Learned estimates of DFT results (not first-principles results).

With ML-r2SCAN + SOC, we obtain for BaTmCuS₃ (barium thulium copper sulfide) [I4/m, tetragonal] a conduction spin splitting coefficient α of 0.0000 eV Å. Calculations on YRh₃Ga₂ intermetallic [P3̄m1, trigonal] with ML-r2SCAN meta-GGA yield a wavelength (dip in reflectance) of 508 nm. With ML-r2SCAN meta-GGA, we obtain for FeRh5Sb [P4/mmm] a longitudinal sound speed of 5.48 km/s. Calculations on Ru₂VBe intermetallic [P3̄1m, trigonal] with ML-r2SCAN meta-GGA yield a density of 9.06 g/cm³.